Neural-network predictions for possibly hypothetical materials (not calculations)

| formula | space group | system | method | remark | result |
|---|---|---|---|---|---|
| amorphous Zn0.39Al0.36Hf0.25O1.43 | - | - | ML-r2SCAN+rVV10 | a learned potential made the glass | density 5.97 g/cm³ |
| a-ZrO2 covered by crystalline NbVN2, with 2 O/nm² at the interface | - | - | ML-DFT-r2SCAN | a learned potential made the glass | unrelaxed work of separation 3.36 J/m² |
| Bi2Ge3O9 | P63/m | Al on Ge's site | ML-r2SCAN with HSE06 band edges | further charges may be stable | transition level above valence band (0/-1) 0.90 eV |
| SrZr0.75Ti0.25O3/BaTiO3 on YInO3(001) | - | - | an ML model of a dielectric-dependent hybrid + spin-orbit coupling | this method failed a lab check | electron barrier from the first layer into the second -0.98 eV |
| CuAl2O4 | R-3 | - | ML-r2SCAN, quasi-harmonic to first order | - | mean linear thermal expansion at 300 K by r2SCAN 1.3 10⁻⁶/K |
| amorphous La0.63Sr0.27Si0.1O1.415 | - | - | an ML model of a learned potential | - | density 5.29 g/cm³ |
| TlCdMoF7 | Cmcm | - | ML-r2SCAN+U | - | mean electron mass 9.3 m_e |
| D03 Fe3Ni | - | - | ML-DFT-PBEsol | - | phonon-limited resistivity at 300 K 4.37 μΩ cm |
| K2GaF5·H2O | Cmcm | - | ML-DFT-r2SCAN | - | bulk modulus 35.0 GPa |
| Sr4GeN4 | P2_1/c | - | ML-DFT-r2SCAN | - | estimated band gap 1.35 eV |
| TiPdCuAl | F-43m | (210) surface | ML-DFT-r2SCAN | - | work function 4.17 eV |
| Sc2TcCu | Pmma | - | ML-DFT-r2SCAN | - | plasma frequency 3.99 eV |
| Ni(111) bonded to C54-structured TiSi2(111) | - | - | ML-r2SCAN+rVV10 | this method failed a lab check | work of separation 3.93 J/m² |
| Sc3Pa2BiS11 | P1 | at 300 K | ML-DFT-r2SCAN | - | isotopically pure lattice thermal conductivity 1.88 W/(m K) |
| Ti3PoO8 | R-3m | - | ML-DFT-HSE06 | - | estimated band gap 2.93 eV |
| P-3m1 Sm2O2S(0001) on P-3m1 Pd3P2S8(0001) | - | - | ML-r2SCAN+rVV10 with HSE06 band edges | 4f levels left out | valence offset (film less substrate) 1.39 eV |
| InSb | F-43m | Mn on In's site | ML-r2SCAN+rVV10 with HSE06 band edges | further charges may be stable | transition level above valence band (0/-1) 0.08 eV |
| Si(001) covered by NiAs2, with segregated Al | - | - | ML-r2SCAN with HSE06 band edges | this method failed a lab check | electron barrier 0.58 eV |
| amorphous titanium lanthanum oxynitride (La/(Ti+La) = 0.41, N/(N+O) = 0.11) | - | - | ML-r2SCAN+rVV10 | a learned potential made the glass | density 5.11 g/cm³ |
| 1L InSe on a Rh(100) electrode | - | - | ML-r2SCAN+rVV10 | - | unrelaxed work of separation 1.89 J/m² |
| Mn3Nb3Ga2Ge2B6 | C2 | - | ML-DFT-PBEsol | - | phonon-limited resistivity at 300 K 60 μΩ cm |
| amorphous barium hafnium silicon oxynitride (Hf/(Ba+Hf+Si) = 0.31, Si/(Ba+Hf+Si) = 0.31, N/(N+O) = 0.47) | - | - | ML-r2SCAN+rVV10 | a learned potential made the glass | density 5.96 g/cm³ |
| RbMnI2Cl | Cmce | - | ML-r2SCAN and r2SCAN+rVV10 | - | static permittivity 8.0 |
| Ga2AsSb(001) covered by TiIr3 | - | - | ML-r2SCAN with HSE06 band edges | this method failed a lab check | electron barrier 0.18 eV |
| Cs12Li5BiCuTa5Te20Se4 | F222 | - | ML-r2SCAN+rVV10 | - | energy of formation -0.97 eV/atom |
| Cd2GeTe4 | Cm | - | ML-DFT-r2SCAN | without LO-TO splitting | top optical phonon 221 cm-1 |
| KHfF6 | P-1 | - | ML-PBEsol+U | - | static permittivity 7.8 |
| amorphous Fe50Si50 oxide | - | - | ML-r2SCAN with HSE06's shift | a learned potential made the glass; this method failed a lab check | estimated Tauc gap 4.48 eV |
| cubic ZnTe(100) covered by orthorhombic SrTa2O6(100) | - | - | ML-r2SCAN+rVV10 with HSE06 band edges | - | valence offset (film less substrate) -4.11 eV |
| tetragonal Ta2Ni(101) deposited on tetragonal CdAs2(100), lattice match 2 | - | - | ML-r2SCAN+rVV10 with HSE06 band edges | this method failed a lab check | electron barrier 0.14 eV |
| Ca2Mg2Sc7Sn7Pt2 | Fmmm | - | ML-DFT-r2SCAN | - | shear modulus 41.0 GPa |
| TlSi | Pm-3m | - | ML-DFT-r2SCAN | without LO-TO splitting | top optical phonon 287 cm-1 |